Surrogate-model predictions

terbium arsenide (100) deposited on dysprosium(10-10) by surrogate r2SCAN+rVV10 -> work of separation 1.74 J/m²
ZrW2(110) deposited on lanthanum rhodate (100) by surrogate r2SCAN+rVV10 (remark: this method failed a lab check: work of separation) -> work of separation 4.94 J/m²
Im-3m Li(110) on P42/mnm SnO2(101) by surrogate r2SCAN+rVV10 (remark: this method failed a lab check: work of separation) -> work of separation 3.47 J/m²
Zr2Se(010) deposited on Nb3Au(111) by surrogate r2SCAN+rVV10 -> work of separation 3.33 J/m²